ML estimates for known or invented materials

Compound  Method  Remark  Ideal work of separation (W_sep) [J/m2]
Au(001) on TiC(110) (rock salt structure)  ML-r²SCAN+rVV10  this method failed a lab check  2.9
Ca(111) on YAlO3(001) (orthorhombic perovskite structure)  ML-r²SCAN+rVV10  this method failed a lab check  1.5
PdCoO2(01−12) (delafossite structure) with a NiAl(110) overlayer  ML-r²SCAN+rVV10  this method failed a lab check  2.4
Ti-ended Ti5Si3(0001) (Mn5Si3 structure) with a Ni(001) overlayer  ML-r²SCAN+rVV10  this method failed a lab check  4.5
Zr-ended ZrB2(0001) (aluminium diboride structure) with a W(110) overlayer  ML-r²SCAN+rVV10  this method failed a lab check  5.1
YSi(010) (CrB structure) with a Cd(0001) overlayer  ML-r²SCAN+rVV10  this method failed a lab check  1.5
Ga2O3(01−12) (corundum structure) with a RuAl(110) overlayer  ML-r²SCAN+rVV10  this method failed a lab check  1.9
LiCl(001) (rock salt structure) with a Cu3Au(111) overlayer  ML-r²SCAN+rVV10  this method failed a lab check  0.4